ML-r2SCAN meta-GGA predicts that crystalline Ag3Ti on amorphous Al2O3 with 2 O/nm² between them (remark: a learned potential made the glass; this method failed a lab check) has an effective work function of 4.35 eV. ML-r2SCAN meta-GGA predicts that the interface between Hf3Ru and hafnium silicate (remark: a learned potential made the glass; this method failed a lab check) has an effective work function of 3.92 eV. ML-r2SCAN meta-GGA gives the interface between Hf3Fe and zirconia, interfacial oxygen 7 nm⁻² (remark: a learned potential made the glass; this method failed a lab check) an effective work function of 3.57 eV. ML-r2SCAN meta-GGA predicts that HfZr on amorphous Al2O3 (remark: a learned potential made the glass; this method failed a lab check) has an effective work function of 3.69 eV. ML-r2SCAN meta-GGA gives crystalline TaZrN2 on amorphous HfO2 (remark: a learned potential made the glass; this method failed a lab check) an effective work function of 4.29 eV. ML-r2SCAN meta-GGA predicts that Ru3Al on amorphous ZrO2 (remark: a learned potential made the glass; this method failed a lab check) has an effective work function of 4.30 eV. ML-r2SCAN meta-GGA gives the interface between largely disordered Zr3Mo and zirconia, interfacial oxygen 7 nm⁻² (remark: a learned potential made the glass; this method failed a lab check) an effective work function of 3.53 eV. ML-r2SCAN meta-GGA gives the interface between In3Hf and alumina, interfacial oxygen 4.5 nm⁻² (remark: a learned potential made the glass; this method failed a lab check) an effective work function of 4.45 eV. ML-r2SCAN meta-GGA predicts that the interface between TiBi and hafnium oxide (remark: a learned potential made the glass; this method failed a lab check) has an effective work function of 3.73 eV. ML-r2SCAN meta-GGA predicts that the interface between PtSi3 and alumina (remark: a learned potential made the glass; this method failed a lab check) has an effective work function of 4.11 eV. ML-r2SCAN meta-GGA predicts that the interface between Y3Hf and alumina (remark: a learned potential made the glass; this method failed a lab check) has an effective work function of 3.41 eV. ML-r2SCAN meta-GGA predicts that the interface between RuTi and alumina, interfacial oxygen 7 nm⁻² (remark: a learned potential made the glass; this method failed a lab check) has an effective work function of 4.45 eV. ML-r2SCAN meta-GGA gives the interface between crystalline Ta3Pd and silica (remark: a learned potential made the glass; this method failed a lab check) an effective work function of 4.13 eV. ML-r2SCAN meta-GGA gives the interface between Mg3Sr and zirconia (remark: a learned potential made the glass; this method failed a lab check) an effective work function of 3.52 eV. ML-r2SCAN meta-GGA predicts that Ru3Zn on amorphous ZrO2 (remark: a learned potential made the glass; this method failed a lab check) has an effective work function of 4.27 eV. ML-r2SCAN meta-GGA predicts that crystalline Nb3Mo on amorphous ZrO2 (remark: a learned potential made the glass; this method failed a lab check) has an effective work function of 3.72 eV. ML-r2SCAN meta-GGA gives the interface between crystalline HfYN2 and hafnium oxide (remark: a learned potential made the glass; this method failed a lab check) an effective work function of 3.35 eV. ML-r2SCAN meta-GGA predicts that the interface between Ti3Cu and alumina (remark: a learned potential made the glass; this method failed a lab check) has an effective work function of 3.76 eV. ML-r2SCAN meta-GGA gives the interface between NbSb and alumina, interfacial oxygen 4.5 nm⁻² (remark: a learned potential made the glass; this method failed a lab check) an effective work function of 4.91 eV. ML-r2SCAN meta-GGA predicts that the interface between palladium monosilicide and hafnium silicate (remark: a learned potential made the glass; this method failed a lab check) has an effective work function of 4.47 eV. ML-r2SCAN meta-GGA predicts that the interface between largely disordered Cr3Zr and hafnium oxide (remark: a learned potential made the glass; this method failed a lab check) has an effective work function of 3.65 eV. ML-r2SCAN meta-GGA predicts that the interface between Sb3Hf and hafnium silicate (remark: a learned potential made the glass; this method failed a lab check) has an effective work function of 4.53 eV. ML-r2SCAN meta-GGA gives the interface between largely disordered Al3Hf and zirconia, interfacial oxygen 4.5 nm⁻² (remark: a learned potential made the glass; this method failed a lab check) an effective work function of 3.56 eV. ML-r2SCAN meta-GGA gives the interface between Ru3Nb and zirconia (remark: a learned potential made the glass; this method failed a lab check) an effective work function of 4.29 eV. ML-r2SCAN meta-GGA predicts that the interface between Zr3Bi and silica (remark: a learned potential made the glass; this method failed a lab check) has an effective work function of 3.90 eV. ML-r2SCAN meta-GGA gives the interface between largely disordered IrPb and hafnium oxide (remark: a learned potential made the glass; this method failed a lab check) an effective work function of 4.30 eV. ML-r2SCAN meta-GGA gives the interface between largely disordered Al3Pb and silica (remark: a learned potential made the glass; this method failed a lab check) an effective work function of 3.85 eV. ML-r2SCAN meta-GGA predicts that the interface between Ga3Ba and alumina (remark: a learned potential made the glass; this method failed a lab check) has an effective work function of 3.29 eV. ML-r2SCAN meta-GGA gives the interface between chromium and hafnium silicate (remark: a learned potential made the glass; this method failed a lab check) an effective work function of 4.20 eV. ML-r2SCAN meta-GGA predicts that Pt3V on amorphous Al2O3 (remark: a learned potential made the glass; this method failed a lab check) has an effective work function of 5.00 eV. ML-r2SCAN meta-GGA predicts that the interface between FeRu and hafnium oxide, interfacial oxygen 4.5 nm⁻² (remark: a learned potential made the glass; this method failed a lab check) has an effective work function of 4.83 eV. ML-r2SCAN meta-GGA predicts that crystalline IrTiC2 on amorphous HfSiO4 (remark: a learned potential made the glass; this method failed a lab check) has an effective work function of 4.83 eV.